Formula & Symmetry & System & Method & Remark & Result \\
\hline
orthorhombic BP3Sr3 & No. 62 & interstitial B (B_i) & ML-HSE06 & further charges may be stable & (+1/0) defect level above the top of the valence band 1.05 eV \\
Y12ZnFe8Rh6 & P-42m & - & ML-r2SCAN & - & modulus of elasticity in shear 31.9 GPa \\